The numbers that follow are not calculations or measurements: all are machine-learned estimates of what the specified method would give. Some random noise has been added.

The table lists the ML-estimated HSE06 pairing energy (isolated neutral defects minus neutral pair, positive if bound) for the product of one H atom in an interstitial position falling into the Ti vacancy in TiO2 (P42/mnm) as 3.77 eV.
In ML-estimated HSE06, the pair binding strength (energy by which the neutral pair lies below its separate neutral constituents) associated with Li at an interstitial site immediately neighbouring an extra C atom between lattice sites in rutile SnO2 is 1.30 eV.
Within ML-estimated HSE06, the neutral binding energy (referenced to the two isolated neutral defects, positive if pairing is favoured) for a pair of adjacent defects in ZnS comprising O occupying one S site and interstitial Mo comes to 0.9 eV.
Density functional theory with ML-estimated HSE06 puts the pair stabilization energy (energy saved by combining two neutral defects into a neutral complex) for CeO2 (Fm-3m) with an interstitial Fe atom sitting right next to C occupying one Ce site at 4.24 eV.
Method: ML-estimated HSE06; property: defect binding energy (pair and separate parts all uncharged, positive means bound); structure: the nearest-neighbour pair of substitutional Ru on the Ga site and substitutional Bi on the As site in zinc-blende GaAs; value: about 0.3 eV.
Next is bixbyite In2O3 with Co at a site normally held by In sitting right next to a vacant In site, where ML-estimated HSE06 puts the pair binding energy (neutral charge states, negative if unbound) at about 0.4 eV.
The short answer is that the ML-estimated HSE06 binding energy (energy released when two neutral defects form a neutral pair) for a single Ti interstitial adjacent to Mg occupying one Zn site in wurtzite ZnO is 0.11 eV.
Estimated pair binding energy (energy of the isolated neutral defects minus that of the neutral pair) for a single Pd interstitial and Re on the Si sublattice in adjacent positions in the 4H-SiC lattice (ML-estimated HSE06): 3.2 eV.
For a system consisting of interstitial B and a single F interstitial in adjacent positions in the 4H-SiC lattice (remark: all defects neutral), the ML-estimated HSE06 defect-pair binding energy is about 2.9 eV.
For a complex of the P-on-O substitution and the Bi_Sn substitutional defect at nearest-neighbour separation in SnO2 (P42/mnm) (remark: all defects neutral), the ML-estimated HSE06 defect-pair binding energy is 3.3 eV.
